Estimated by a model fitted to DFT

At the ML-r2SCAN+rVV10 level, P-31m Ta2N(10-10) on Pm-3m TbHg(110) shows a work of separation of 3.04 J/m².
At the ML-r2SCAN+rVV10 level, cubic InTe(100) with a monoclinic MoTe2(001) overlayer shows a work of separation of 0.36 J/m².
According to ML-r2SCAN+rVV10, tetragonal Cu2ZnGeTe4(001) with a tetragonal MgGeAs2(001) overlayer has a work of separation of 1.19 J/m².
According to ML-r2SCAN+rVV10, cubic Au(110) with an orthorhombic Cr3C2(101) overlayer has a work of separation of 3.05 J/m².
At the ML-r2SCAN+rVV10 level, tetragonal BiOF(001) with an orthorhombic RuAs2(101) overlayer shows a work of separation of 0.45 J/m².
At the ML-r2SCAN+rVV10 level, cubic GaAs(100) with a cubic ZnAl2O4(100) overlayer shows a work of separation of 2.21 J/m².
At the ML-r2SCAN+rVV10 level, tetragonal Mo3B2(110) with a tetragonal WSi2(101) overlayer shows a work of separation of 5.31 J/m².
At the ML-r2SCAN+rVV10 level, hexagonal Zr5Al3C(10-10) with a monoclinic TaAs2(20-1) overlayer shows a work of separation of 2.94 J/m².